At the ML-r²SCAN shifted to the HSE06 gap level, cesium hexafluorotitanate(IV) (space group Pm) shows a c-axis refractive index at 589 nm of 1.52.